InVMg4Na2F16 (Cmmm) was studied in ML-r²SCAN+U, where its hole mass equals 41 m_e.

RbOF8Bi (P2_1/c) was studied in ML-HSE06, where its estimated band gap equals 4.4 eV.

Within ML-r2SCAN, Ba2Ga3Ge3Sb3O30 (P42nm) is found to have an electronic permittivity by r2SCAN of 3.6.

Y3CsO5(210) (Pnma) (from the bulk band edges) was studied in ML-r2SCAN, where its ionization potential equals 5.1 eV.

a film of IrO2(110) on NbPd3(001), lattice match 2 was studied in ML-r²SCAN+rVV10 (remark: this method failed a lab check), where its work of separation equals 4.4 J/m².

Pt10Pd2Sn4HfLi (P4/mmm) was studied in ML-r2SCAN, where its estimated band gap equals 0.0 eV.

a Sc2Pt contact to O-terminated diamond(111) was studied in ML-r2SCAN, where its interface energy equals -6.6 J/m².

Within ML-r2SCAN, V(Pd)^× in PdSr (Cmcm) (at the Pd-rich extreme) is found to have a formation energy of 1.0 eV.

Within ML-r²SCAN+rVV10 with HSE06 band edges, a TaIr3(110)/SrO(100) stack (remark: this method failed a lab check) is found to have an electron barrier of 1.1 eV.

In0.75Ga0.25As/Al0.3125Ga0.6875As0.5Sb0.5 on InP(001) was studied in ML-HSE06 + SOC (remark: this method failed a lab check), where its electron barrier from the first layer into the second equals 0.9 eV.

non-crystalline Al-Sc-O-N (cation ratio Al:Sc = 72:28, N/(N+O) = 0.35) was studied in ML-r²SCAN+rVV10 (remark: a learned potential made the glass), where its density equals 3.3 g/cm³.

Ti3Ga2B3Ir4 (P4/mmm) was studied in ML-r2SCAN, where its estimated band gap equals 0.0 eV.

Within ML-r2SCAN, ScCoZnO4 (P4_122) is found to have an electronic permittivity by r2SCAN of 5.4.

Cu6Fe6Ho(001) (Immm) was studied in ML-r2SCAN, where its surface energy equals 1.8 J/m².

Within ML-r2SCAN, Sr2Ag4Ga3Al (P-4m2) is found to have a plasma frequency of 5.3 eV.

Within an ML model of the study of adsorption in HSE06+D4 (starting from r²SCAN's structures), Ga6Ba5O14(001) (P2_1/c) is found to have an adsorption energy of F by HSE06+D4 of 0.6 eV.

a HfCo2 contact to Cd2SeTe(001) was studied in ML-r2SCAN, where its interface energy equals 0.7 J/m².

Within ML-r²SCAN+rVV10, ScLiS2 (P3m1) is found to have a shear modulus of 28 GPa.

Cu2CrAs(11-20) (P3m1) was studied in ML-RPBE, where its adsorption energy of N by RPBE equals 0.2 eV.

AgNaCO3 (I4_122) was studied in ML-r²SCANh, where its electronic permittivity equals 2.8.

A neutral S vacancy in In2Ti2S7 (C2/m) (S-rich) was studied in ML-r2SCAN, where its formation energy equals 1.5 eV.

Within ML-HSE06, interstitial N in Si3N4 (P21/m) (remark: further charges may be stable) is found to have a transition level above valence band (+1/0) of 1.2 eV.

Within ML-r²SCAN+rVV10 with HSE06 band edges, a Mo3B2(100)/cubic ZnS(110) stack (remark: this method failed a lab check) is found to have an electron barrier of 1.3 eV.

Cs4Ag2VAsTe8 (P-1) was studied in ML-r²SCAN+rVV10, where its shear modulus equals 6 GPa.

CuHSbO4(10-11) (R-3) (from the bulk band edges) was studied in ML-HSE06, where its ionization potential equals 8.5 eV.

Within ML-HSE06+D3, Ca8As2S5 (C2/m) is found to have a formation energy of -2.0 eV per atom.

a film of LiOH(001) on BP(100) was studied in ML-r²SCAN+rVV10 (remark: this method failed a lab check), where its work of separation equals 0.3 J/m².

A dilute Ta solute in Mn (Im-3m) was studied in ML-r2SCAN, where its heat of solution from its element equals 0.0 eV.

Within ML-r2SCAN, Sn3Zn5Co(10-12) (P6_3/mcm) is found to have a work function of 4.3 eV.

Within ML-r²SCAN+D3, non-crystalline Ge–Te–Se–S (20 at.% Ge, 23 at.% Te, 33 at.% Se and 24 at.% S) (remark: a learned potential made the glass) is found to have a formation energy of -0.1 eV/atom.

Within ML-r2SCAN, In8MnTeAsP4Se (P-43m) is found to have a plasma frequency of 1.8 eV.

Within ML-r2SCAN, Ga21Al3Mg24N32(131) (Pca2_1) is found to have a surface energy of 1.3 J/m².